Estimated by a model fitted to DFT

Task: estimate the ML-predicted r2SCAN+rVV10 result for cubic V(100) on top of cubic Cu(100).
Answer: work of separation 3.22 J/m2

Task: estimate the ML-predicted r2SCAN+rVV10 result for Pnma Sb2S3(100) on Fm-3m CeO2(110).
Answer: work of separation 0.45 J/m2

Task: estimate the ML-predicted r2SCAN+rVV10 result for cubic TbHg(110) on top of orthorhombic BaI<sub>2</sub>(001) (remark: this method failed a lab check: work of separation).
Answer: work of separation 0.72 J/m2

Task: estimate the ML-predicted r2SCAN+rVV10 result for C2/m NbSb2(10-1) on Fm-3m Rh(100).
Answer: work of separation 2.99 J/m2

Task: estimate the ML-predicted r2SCAN+rVV10 result for tetragonal Nb<sub>3</sub>Si(100) on top of tetragonal Nb<sub>5</sub>Se<sub>4</sub>(100).
Answer: work of separation 2.06 J/m2

Task: estimate the ML-predicted r2SCAN+rVV10 result for cubic Mo<sub>3</sub>Ga(110) on top of tetragonal Co<sub>2</sub>B(211).
Answer: work of separation 4.64 J/m2

Q: What does ML-predicted r2SCAN+rVV10 give for hexagonal NbSe<sub>2</sub>(0001) on top of cubic BaO(100) (remark: this method failed a lab check: work of separation)?
A: The work of separation is 0.58 J/m2.

Q: What does ML-predicted r2SCAN+rVV10 give for Fd-3m HfMo2(100) on Pca21 CoAsS(010) (remark: this method failed a lab check: work of separation)?
A: The work of separation is 3.62 J/m2.